Estimates for ideal, clean interfaces

Task: estimate the ML-predicted r²SCAN+rVV10 result for the Ba2HfS4 (001)/K2PtCl6 (100) interface.
Answer: work of separation 0.3 J/m²